Estimates for ideal, clean interfaces

Zr3Al3C5 (0001)/neodymium hexaboride (111) interface by ML-estimated r²SCAN+rVV10 => ideal work of separation 2.2 J/m^2